Predictions of a model fitted to DFT for possibly hypothetical materials (not simulated directly)

Q: What does ML-RPBE give for a (10-2) slab of monoclinic Sn4Se5 [P21/m]?
A: The E_ads(S) from RPBE is 0.63 eV.

Q: What does ML-DFT-r2SCAN give for a (100) slab of monoclinic MnIn3Ni3Rh [C2/m]?
A: The r²SCAN adsorption energy of H is -0.43 eV.

Q: What does ML-RPBE give for the (110) surface of Fe2MnSi [F-43m]?
A: The E_ads(O) from RPBE is -0.88 eV.

Q: What does ML-DFT-r2SCAN give for a (211) slab of cubic Gd3InN [Pm-3m]?
A: The ΔE_ads(OH) at the r²SCAN level is -2.80 eV.

Q: What does ML-RPBE give for a (201) slab of tetragonal La3Tl2 [P4/mbm]?
A: The E_ads(N) from RPBE is -2.20 eV.

Q: What does ML-RPBE give for the (100) surface of CuPd [Pm-3m]?
A: The E_ads(H) from RPBE is -0.22 eV.

Task: estimate the ML-RPBE result for a (010) slab of orthorhombic BaIrO2 [Cmcm].
Answer: E_ads(H) from RPBE 0.08 eV

Task: estimate the ML-DFT-r2SCAN result for a (110) slab of cubic Li17Se15 [Pm-3m].
Answer: ΔE_ads(CH3) at the r²SCAN level 0.50 eV

Task: estimate the ML model of the study of adsorption in HSE06+D4 (starting from r2SCAN's structures) result for a (10-17) slab of rhombohedral Sc4C3N [R-3m].
Answer: energy of adsorption of hydrogen from D4-corrected HSE06 -1.70 eV

Task: estimate the ML model of the study of adsorption in HSE06 (starting from r2SCAN's structures) result for a (001) slab of orthorhombic Zr2PdY2 [Immm].
Answer: CO adsorption energy (HSE06) -3.14 eV

Q: What does an ML model of the study of adsorption in HSE06 (starting from r2SCAN's structures) give for the (110) surface of ZnGeP2 [I-42d]?
A: The COOH adsorption energy (HSE06) is -0.46 eV.

Task: estimate the ML model of the study of adsorption in HSE06 (starting from r2SCAN's structures) result for a (0001) slab of rhombohedral Pd2Pt3Hg2Ca4 [R-3m].
Answer: hydrogen adsorption energy calculated with the HSE06 hybrid functional -0.47 eV

Q: What does an ML model of the study of adsorption in HSE06 (starting from r2SCAN+rVV10's structures) give for the (01-12) surface of NiPt3Al6 [P3m1]?
A: The chlorine adsorption energy calculated with the HSE06 hybrid functional is -1.51 eV.

Q: What does an ML model of the study of adsorption in HSE06 (starting from r2SCAN's structures) give for the (101) surface of CePtGe [Pnma]?
A: The oxygen adsorption energy calculated with the HSE06 hybrid functional is -1.61 eV.

Task: estimate the ML-DFT-r2SCAN result for a (2-1-11) slab of trigonal Ga6ON2 [P-31m].
Answer: r²SCAN adsorption energy of F -1.03 eV

Q: What does an ML model of the study of adsorption in HSE06+D4 (starting from r2SCAN+rVV10's structures) give for the (101) surface of LaAg2Al3 [P4/mmm]?
A: The energy of adsorption of hydrogen from D4-corrected HSE06 is -0.58 eV.